Within ML-r²SCAN, BaSr2Sc3Nb2 (P-1) is found to have a heat of formation of 0.17 eV atom⁻¹. cubic GaMn₄BiSe₈ (F4̄3m, no. 216) was studied in ML-r²SCAN, where its heat of formation equals -0.68 eV atom⁻¹.